ML estimates for possibly hypothetical materials (not calculations):

| Crystal | Symmetry | System | Theory | Migration energy [eV] |
|---|---|---|---|---|
| tetragonal ZnF$_{2}$ | I4$_{1}$/amd | migration of the fluorine vacancy, ion charge: -1, path: the easiest | ML-r2SCAN on a learned potential's paths | 0.33 |
| rhombohedral Sr$_{2}$Hf$_{7}$O$_{16}$ | R$\bar{3}$ | migration of the strontium vacancy, ion charge: 2, path: the easiest | ML-r2SCAN on a learned potential's paths | 1.42 |
| MgMoC2 | P63/mmc | Mg migration by the vacancy mechanism, charge: 2, path: the easiest | ML-HSE06 on a learned potential's paths | 0.87 |
| Eu4SBr4Cl2 | P63mc | Br migration by the vacancy mechanism, charge: -1, path: the easiest | ML-r2SCAN+rVV10 on a learned potential's paths | 0.59 |
| NbPdZn2 | P4/mmm | Pd migration by the interstitial mechanism, path: the easiest | ML-r2SCAN on a learned potential's paths | 0.42 |
| monoclinic Mn$_{2}$WO$_{5}$ | C2/m | migration of the oxygen vacancy, ion charge: -2, path: the easiest | ML-r2SCAN on a learned potential's paths | 0.63 |
| Gd2MoO6 | P212121 | Gd migration by the interstitial mechanism, charge: 3, path: the easiest | ML-r2SCAN on a learned potential's paths | 0.57 |
| tetragonal ZrCoPt$_{2}$B | P4/mmm | interstitial platinum diffusion, path: the easiest | ML-r2SCAN on a learned potential's paths | 0.86 |
| tetragonal MgP$_{2}$ | P4$_{3}$2$_{1}$2 | migration of the magnesium vacancy, ion charge: 2, path: the easiest | ML-HSE06 on a learned potential's paths | 0.74 |
| rhombohedral FeCo$_{6}$ | R$\bar{3}$ | interstitial iron diffusion, path: the easiest | ML-r2SCAN on a learned potential's paths | 0.53 |
| orthorhombic Zn$_{3}$MoN$_{4}$ | Pmn2$_{1}$ | migration of the zinc vacancy, ion charge: 2, path: the easiest | ML-HSE06 on a learned potential's paths | 1.22 |
| cubic Cd$_{4}$SSe$_{3}$ | P$\bar{4}$3m | interstitial selenium diffusion, path: the easiest | ML-HSE06 on a learned potential's paths | 0.42 |